Rough figures, taken from calculations and perturbed at random

hexagonal La2O3, F_O-Sr_La pair | approximate HSE06 | binding energy (positive if they attract) (F_O(+1) + Sr_La(0) → F_O–Sr_La(+1)) 0.37 eV
4H-SiC, substitutional Ga on the Si site adjacent to substitutional N on the C site | approximate HSE06 | neutral complex dissociation energy 3.32 eV
monoclinic HfO2, complex of the W_Hf substitutional defect and substitutional C on the O site at nearest-neighbour separation | approximate HSE06 (remark: the host may rearrange around C_O–W_Hf(+4); C_O–W_Hf can rearrange into a lower defect) | (+4/+2) level measured from the valence band maximum 3.01 eV
2H-MoS2 in P63/mmc, Re_Mo substitution beside nitrogen in place of one sulfur atom | approximate HSE06 (remark: the donor level of Re_Mo is probably too deep) | binding energy of the neutral pair 1.23 eV
sphalerite ZnTe, complex of Al substituting for Zn and substitutional Al on the Zn sublattice | approximate HSE06 | binding energy evaluated at the conduction band's bottom 0.44 eV
α-quartz SiO2, one Al atom in place of a host Si atom paired with Ga substituting for Si at nearest-neighbour distance | approximate HSE06 | ε(0/-1) − E_V 1.13 eV
bixbyite In2O3, single C atom replacing O and the V_O defect side by side | approximate HSE06 | energy lowering upon pairing, C_O(+2) + v_O(+1) + 3 e⁻ → C_O–v_O(0) 1.75 eV
C in Fd-3m, Zn on interstitial sites in the +2 charge state, diamond-cubic | approximate r2SCAN | migration barrier (in all three dimensions) 0.66 eV
α-Al2O3, nearest-neighbor pair of a Mg_Al substitution and La replacing an Al atom | approximate HSE06 | fixed-charge binding energy for La_Al(+1) + Mg_Al(-1) → La_Al–Mg_Al(0) 0.79 eV
silicon, single Au atom replacing Si directly beside Se occupying one Si site | approximate HSE06 | binding energy at E_F = mid-gap 1.57 eV
HfZrO4 in Pc, first-neighbour pair formed by the N_O substitutional defect and substitutional N on the O site, an ordered alloy | approximate HSE06 | binding energy of the pair in charge state +2 2.99 eV
rutile SnO2, Ta on Sn's site next to interstitial H | approximate HSE06 | binding energy when E_F lies at the conduction band's bottom -0.58 eV
wurtzite GaN in P63mc, Ca on Ga's site next to Zn on Ga's site | approximate HSE06 | fixed-charge binding energy (q = -2) -0.61 eV
monoclinic ZrO2 in P21/c, Nb on Zr's site next to interstitial F | approximate HSE06 (remark: Nb_Zr–F_i can rearrange into a lower defect) | transition level above valence band (-1/-2) 4.23 eV
zinc-blende InP, Mg_In-Mg_In complex | approximate HSE06 (remark: the host may rearrange around Mg_In–Mg_In(0)) | transition level above valence band (0/-2) -0.18 eV
TiO2 in I41/amd, Sr hopping via vacancies, anatase, on Ti's site, paired with a vacancy of Ti, charge -6 | approximate HSE06 (remark: The guest and the vacancy have formal charges of one sign, so they may repel, and be kept together only by the definition) | diffusion barrier (along [1 0 0]) 2.16 eV
zinc-blende SiGe, Ga-on-Si substitution next to a single C atom replacing Si, an ordered alloy | approximate HSE06 (remark: C_Si–Ga_Si(-1) can rearrange into a lower defect; C_Si(0) can rearrange into a lower defect) | Fermi-level-dependent binding energy at mid-gap -0.45 eV
GaAs, Cr interstitial [+1], zinc-blende, unpaired electrons: 5 | approximate r2SCAN | hopping barrier for long-range diffusion (in all three dimensions) 0.84 eV
wurtzite AlN in P63mc, complex of substitutional Hf on the Al site and Ca occupying one Al site at nearest-neighbour separation | approximate HSE06 | transition level above valence band (+2/+1) -0.25 eV
Sc2O3 in Ia-3, B migration by the vacancy mechanism, bixbyite, on Sc's site, paired with a vacancy of Sc, charge -3 | approximate r2SCAN | migration energy (in all three dimensions) 2.73 eV
InGaAs2 in P-4m2, interstitial Mo atoms in charge state +2, ordered zinc-blende, unpaired electrons: 2 | approximate HSE06 (remark: The search reached its limit of time before it had tried every likely hop, so a lower path is likelier than usual; If the spin changes on the way, to 4 unpaired electrons, the barrier in r2SCAN could be as low as 0.62 eV; If the spin changes on the way, to 4 unpaired electrons, the barrier in HSE06 could be as low as 0.62 eV) | migration barrier (within the (0 0 1) plane) 0.81 eV
Ge in Fd-3m, Na on interstitial sites, q = +1, diamond-cubic | approximate r2SCAN | rate-limiting migration barrier (in all three dimensions) 0.88 eV
Cu2O in Pn-3m, nearest-neighbour configuration of an empty Cu lattice site and the H_i defect | approximate HSE06 (remark: the host may rearrange around H_i(-1)) | Fermi-level-dependent binding energy at the conduction band's bottom 0.96 eV
Si2N2O in Cmc21, O at a site normally held by N adjacent to B on the Si sublattice | approximate HSE06 | binding energy with pair and constituents neutral 5.5 eV